Estimates for ideal, clean interfaces

- NbPd3(112)/TiRu(111) stack: surrogate r2SCAN+rVV10 ideal work of separation 4.05 J/m^2
- AgMg(110) on ThO2(111) (fluorite structure): surrogate r2SCAN+rVV10 (remark: this method failed a lab check: a work of adhesion's change between two substrates) ideal work of separation 0.84 J/m^2
- iron platinum (001)/sodium(100) stack: surrogate r2SCAN+rVV10 ideal work of separation 1.75 J/m^2
- Ti2AlN(10-10)/Ta3B2(110) stack: surrogate r2SCAN+rVV10 ideal work of separation 2.69 J/m^2
- Ti5Te4(110)/BaCu2S2(001) stack: surrogate r2SCAN+rVV10 (remark: this method failed a lab check: work of separation) ideal work of separation 0.93 J/m^2
- P213 RhSi(110) on P42/mnm IrO2(100): surrogate r2SCAN+rVV10 ideal work of separation 3.13 J/m^2
- B13C2(01-12)/tribarium silicate (110) stack: surrogate r2SCAN+rVV10 (remark: this method failed a lab check: work of separation) ideal work of separation 2.46 J/m^2
- AgMg(110) on NbB(010) (CrB structure): surrogate r2SCAN+rVV10 (remark: this method has passed no lab check, and failed one on pairs that react) ideal work of separation 2.61 J/m^2
- ZrIr3(111)/ScRh3(111) stack: surrogate r2SCAN+rVV10 ideal work of separation 5.25 J/m^2
- palladium(100)/dirhodium phosphide (111) stack: surrogate r2SCAN+rVV10 ideal work of separation 3.05 J/m^2
- magnesium hydride (110)/niobium iron antimonide (110) stack: surrogate r2SCAN+rVV10 ideal work of separation 1.58 J/m^2
- YGe(001)/yttrium monosilicide (111) stack: surrogate r2SCAN+rVV10 ideal work of separation 1.75 J/m^2
- P63/mcm Ti5Si3(10-10) on P4/nmm WO3(001): surrogate r2SCAN+rVV10 (remark: this method failed a lab check: work of separation) ideal work of separation 2.61 J/m^2
- NdPt2(110)/copper indium sulfide (110) stack: surrogate r2SCAN+rVV10 (remark: this method failed a lab check: work of separation) ideal work of separation 2.01 J/m^2
- strontium titanate (110)/lithium zinc phosphide (110) stack: surrogate r2SCAN+rVV10 ideal work of separation 1.35 J/m^2
- dimolybdenum nitride (001)/SrZn2P2(0001) stack: surrogate r2SCAN+rVV10 (remark: this method failed a lab check: work of separation) ideal work of separation 1.62 J/m^2
- FeNi(101)/ScPtSb(110) stack: surrogate r2SCAN+rVV10 (remark: this method failed a lab check: work of separation) ideal work of separation 2.74 J/m^2
- CuAl(10-1)/RbTmS2(10-11) stack: surrogate r2SCAN+rVV10 (remark: this method failed a lab check: work of separation) ideal work of separation 0.92 J/m^2
- silicon(111)/strontium nitride iodide (0001) stack: surrogate r2SCAN+rVV10 ideal work of separation 0.54 J/m^2
- titanium diboride (0001)/chromium germanium telluride (0001) stack: surrogate r2SCAN+rVV10 (remark: this method failed a lab check: work of separation) ideal work of separation 2.45 J/m^2
- niobium(110)/Ta-ended ditantalum nitride (0001) stack: surrogate r2SCAN+rVV10 (remark: this method has passed no lab check, and failed one on pairs that react) ideal work of separation 5.5 J/m^2
- TaIr3(111)/yttrium diboride (10-11) stack: surrogate r2SCAN+rVV10 ideal work of separation 3.95 J/m^2
- dimolybdenum boride (001)/zirconium triselenide (001) stack: surrogate r2SCAN+rVV10 (remark: this method failed a lab check: work of separation) ideal work of separation 2.92 J/m^2
- manganese antimonide (10-10)/iridium monosilicide (101) stack: surrogate r2SCAN+rVV10 ideal work of separation 1.97 J/m^2
- bismuth iridate (100)/barium hexafluorotitanate (10-10) stack: surrogate r2SCAN+rVV10 (remark: this method failed a lab check: work of separation) ideal work of separation 0.47 J/m^2
- NdGa2(0001)/hexagonal cadmium selenide (10-10) stack: surrogate r2SCAN+rVV10 (remark: this method failed a lab check: work of separation) ideal work of separation 1.7 J/m^2
- AgMg(110)/tin dioxide (101) stack: surrogate r2SCAN+rVV10 (remark: this method failed a lab check: a work of adhesion's change between two substrates) ideal work of separation 2.56 J/m^2
- palladium monosilicide (111)/hexagonal molybdenum ditelluride (0001) stack: surrogate r2SCAN+rVV10 (remark: this method failed a lab check: work of separation) ideal work of separation 0.86 J/m^2
- NdZn(110)/lead iodide (0001) [4H polytype] stack: surrogate r2SCAN+rVV10 (remark: this method failed a lab check: work of separation) ideal work of separation 0.8 J/m^2
- tantalum phosphide (001)/platinum silicide (100) stack: surrogate r2SCAN+rVV10 ideal work of separation 4.08 J/m^2
- palladium(001)/polar orthorhombic hafnia-structured zirconia(210) stack: surrogate r2SCAN+rVV10 (remark: this method failed a lab check: a work of adhesion's change between two substrates) ideal work of separation 1.41 J/m^2
- niobium arsenide (101)/SrGd2O4(100) stack: surrogate r2SCAN+rVV10 (remark: this method failed a lab check: work of separation) ideal work of separation 1.19 J/m^2